Estimated by a model fitted to DFT

monoclinic YTaO<sub>4</sub>(001) with an orthorhombic TaNi<sub>3</sub>(001) overlayer by estimated r²SCAN+rVV10 (remark: this method failed a lab check: work of separation) → separation work 1.36 J/m²
NiGe(111) covered by Rh(111) by estimated r²SCAN+rVV10 (remark: this method has passed no lab check, and failed one on pairs that react) → ideal work of separation (W<sub>sep</sub>) 3.91 J/m²
Pnma PdSi(011) on P63/mmc Ti2GaN(0001) by estimated r²SCAN+rVV10 → separation work 3.98 J/m²
SrO-ended SrTiO<sub>3</sub>(001) covered by AgMg(110) by estimated r²SCAN+rVV10 (remark: this method failed a lab check: a work of adhesion's change between two substrates) → ideal work of separation (W<sub>sep</sub>) 0.79 J/m²
tetragonal Fe<sub>2</sub>B(211) with a cubic CoSi<sub>2</sub>(110) overlayer by estimated r²SCAN+rVV10 → separation work 4.11 J/m²
cubic Th(100) with a cubic CuAu<sub>3</sub>(100) overlayer by estimated r²SCAN+rVV10 → separation work 3.31 J/m²
hexagonal NbSe<sub>2</sub>(0001) with a trigonal Co<sub>2</sub>AlSi<sub>2</sub>(11-20) overlayer by estimated r²SCAN+rVV10 → separation work 1.2 J/m²
P-31c Ti3O(0001) on Pm-3m Ni3Si(111) by estimated r²SCAN+rVV10 → separation work 5.3 J/m²
I41/amd Sn(101) on Fm-3m Rh(111) by estimated r²SCAN+rVV10 → separation work 3.23 J/m²
cubic PbTiO<sub>3</sub>(110) with a tetragonal AgGaS<sub>2</sub>(101) overlayer by estimated r²SCAN+rVV10 → separation work 0.89 J/m²
orthorhombic ScAlO<sub>3</sub>(100) with a cubic TiNiSn(110) overlayer by estimated r²SCAN+rVV10 → separation work 1.55 J/m²
rhombohedral Ga<sub>2</sub>O<sub>3</sub>(0001) with a tetragonal CoGa<sub>3</sub>(111) overlayer by estimated r²SCAN+rVV10 (remark: this method failed a lab check: work of separation) → separation work 1.72 J/m²
rhombohedral Sr<sub>3</sub>P<sub>2</sub>O<sub>8</sub>(01-12) with an orthorhombic FeAs<sub>2</sub>(010) overlayer by estimated r²SCAN+rVV10 → separation work 0.49 J/m²
tetragonal LuPO<sub>4</sub>(110) with a cubic Fe<sub>3</sub>Al(100) overlayer by estimated r²SCAN+rVV10 (remark: this method failed a lab check: work of separation) → separation work 1.06 J/m²
orthorhombic BaMgF<sub>4</sub>(010) with a cubic Na(100) overlayer by estimated r²SCAN+rVV10 (remark: this method failed a lab check: work of separation) → separation work 0.41 J/m²
tetragonal SrAu<sub>2</sub>O<sub>4</sub>(100) with a tetragonal BaAu<sub>2</sub>O<sub>4</sub>(100) overlayer by estimated r²SCAN+rVV10 → separation work 2.91 J/m²
hexagonal Ta<sub>3</sub>AlC<sub>2</sub>(0001) with a hexagonal Zr<sub>5</sub>Al<sub>3</sub>C(0001) overlayer by estimated r²SCAN+rVV10 → separation work 4.52 J/m²
trigonal CaSb<sub>2</sub>O<sub>6</sub>(10-11) with a hexagonal ZrTe(10-11) overlayer by estimated r²SCAN+rVV10 (remark: this method failed a lab check: work of separation) → separation work 3.26 J/m²
Fm-3m SrF2(111) on P63/mmc Na3P(0001) by estimated r²SCAN+rVV10 → separation work 0.42 J/m²
orthorhombic Ag<sub>2</sub>GeO<sub>3</sub>(001) with a tetragonal Ta<sub>2</sub>Se(001) overlayer by estimated r²SCAN+rVV10 (remark: this method failed a lab check: work of separation) → separation work 0.74 J/m²
cubic GaP(100) with a cubic ZnS(100) overlayer by estimated r²SCAN+rVV10 → separation work 2.5 J/m²
P4/mmm TaRu(101) on Pm-3m ScPd3(110) by estimated r²SCAN+rVV10 → separation work 4.01 J/m²
tetragonal LaOCl(001) with an orthorhombic ZrPtGe(001) overlayer by estimated r²SCAN+rVV10 (remark: this method failed a lab check: work of separation) → separation work 0.66 J/m²
cubic Cs<sub>2</sub>ZrCl<sub>6</sub>(111) with a hexagonal Ru(0001) overlayer by estimated r²SCAN+rVV10 (remark: this method failed a lab check: work of separation) → separation work 0.46 J/m²
tetragonal Cu<sub>2</sub>ZnSnS<sub>4</sub>(001) with a cubic PdCu<sub>3</sub>(100) overlayer by estimated r²SCAN+rVV10 (remark: this method failed a lab check: work of separation) → separation work 1.73 J/m²
tetragonal Na<sub>2</sub>HgO<sub>2</sub>(001) with a triclinic HfZrO<sub>4</sub>(001) [baddeleyite (001)] overlayer by estimated r²SCAN+rVV10 → separation work 0.74 J/m²
orthorhombic Si<sub>2</sub>CN<sub>4</sub>(100) with a cubic CoSi<sub>2</sub>(111) overlayer by estimated r²SCAN+rVV10 (remark: this method failed a lab check: work of separation) → separation work 1.32 J/m²
rhombohedral Sr<sub>3</sub>V<sub>2</sub>O<sub>8</sub>(0001) with a hexagonal NbB<sub>2</sub>(0001) overlayer by estimated r²SCAN+rVV10 (remark: this method failed a lab check: work of separation) → separation work 1.08 J/m²
P3121 GaPO4(10-10) on P42/mnm Bi2MgO6(101) by estimated r²SCAN+rVV10 → separation work 1.09 J/m²
rhombohedral YOF(0001) with a cubic Nb(110) overlayer by estimated r²SCAN+rVV10 (remark: this method failed a lab check: work of separation) → separation work 0.62 J/m²
trigonal BaSb<sub>2</sub>O<sub>6</sub>(10-11) with a cubic Ta(110) overlayer by estimated r²SCAN+rVV10 (remark: this method failed a lab check: work of separation) → separation work 3.67 J/m²
cubic KMgH<sub>3</sub>(110) with a cubic BP(110) overlayer by estimated r²SCAN+rVV10 → separation work 1.93 J/m²